Values estimated by a neural network for materials that may not exist (not simulated directly)

We ran ML-r²SCAN+U and HSE06 on BBiCaO₄ (Pccn, No. 56) and found that its static permittivity is 14.6.

When AlAsO₅Sr (P2₁/c, No. 14) is calculated with ML-r²SCAN and HSE06, the static permittivity is 7.6.

When BaNiO2 (Cmcm) is calculated with ML-PBEsol+U, the static permittivity is 19.5.

We ran ML-r2SCAN meta-GGA on pabstite (BaO₉Si₃Sn) and found that its static permittivity is 7.5.

We ran ML-r2SCAN meta-GGA on BiP₂S₇Tl (P2₁/c, No. 14) and found that its static permittivity is 21.6.

We ran ML-r²SCAN+U and HSE06 on MgNi₁₁O₁₃Zn (P1, No. 1) and found that its static permittivity is 11.9.

We ran ML-r2SCAN meta-GGA on Bi₁₁MgNb₃O₂₄ (Cm, No. 8) and found that its static permittivity is 54.2.

We ran ML-r2SCAN meta-GGA on C₂Na (C2/c, No. 15) and found that its static permittivity is 6.6.

We ran ML-r²SCAN and r²SCAN+rVV10 on S₃SeSn₂ (P4/n, No. 85) and found that its static permittivity is 11.6.

We ran ML-r2SCAN meta-GGA on B₂CaS₄ (Fddd, No. 70) and found that its static permittivity is 8.9.

We ran ML-r2SCAN meta-GGA on CdGa₃LiS₆ (Cc, No. 9) and found that its static permittivity is 8.5.

When BeCd₄Te₅ (I4̄m2, No. 119) is calculated with ML-r²SCAN and r²SCAN+rVV10, the static permittivity is 10.4.

When Cl₃La₅O₁₀Te₂ (C2/m, No. 12) is calculated with ML-r²SCANh, the static permittivity is 18.1.

We ran ML-r²SCAN+U, with HSE06's ε∞ on Be₄MnO₅ (Cmc2₁, No. 36) and found that its static permittivity is 8.2.

We ran ML-r2SCAN meta-GGA on HfZrV6Ni6O25 (C2/m) and found that its static permittivity is 12.4.

When AmB₂O₈Rb₃Sr₂ (P2₁/c, No. 14) is calculated with ML-r2SCAN meta-GGA, the static permittivity is 11.0.

When NaO₂Rh (R3̄m, No. 166) is calculated with ML-r2SCAN meta-GGA, the static permittivity is 9.2.

We ran ML-r²SCAN and HSE06 on Ac₂O₇Ti₂ (P2₁/c, No. 14) and found that its static permittivity is 16.9.

When PbS₆SnSrTi (P2₁/m, No. 11) is calculated with ML-r2SCAN meta-GGA, the static permittivity is 46.9.

When KNb₁₃O₃₃ (Pmmm, No. 47) is calculated with ML-r2SCAN meta-GGA, the static permittivity is 32.3.

When CuEuS₃Sc (Cmcm, No. 63) is calculated with ML-PBEsol+U, the static permittivity is 18.9.

We ran ML-r2SCAN meta-GGA on HgZnS2 (Pmc21) and found that its static permittivity is 13.4.

We ran ML-r2SCAN meta-GGA on calcium orthosilicate (Pnma, No. 62) and found that its static permittivity is 7.5.

We ran ML-r2SCAN meta-GGA on HfSeO5 (P321) and found that its static permittivity is 11.4.

When potassium lanthanum sulfide (R3̄m, No. 166) is calculated with ML-r2SCAN meta-GGA, the static permittivity is 11.9.

We ran ML-r²SCAN+U and HSE06 on SrSi4O8 (P-1) and found that its static permittivity is 7.2.

When HNSi₂Sr₆ (P2₁/c, No. 14) is calculated with ML-r²SCAN and r²SCAN+rVV10, the static permittivity is 27.4.

When O₁₃Zr₇ (P1̄, No. 2) is calculated with ML-r²SCAN+U and HSE06, the static permittivity is 25.0.

When S₄SiSn (Fmmm, No. 69) is calculated with ML-r2SCAN meta-GGA, the static permittivity is 9.0.

When AgK₂Sb (Cmcm, No. 63) is calculated with ML-r²SCAN and r²SCAN+rVV10, the static permittivity is 10.2.

When O₆RhSc₃ (R3, No. 146) is calculated with ML-r2SCAN meta-GGA, the static permittivity is 15.9.

When synchysite-(Ce) (C₂CaCeFO₆) is calculated with ML-r²SCAN+U and HSE06, the static permittivity is 10.3.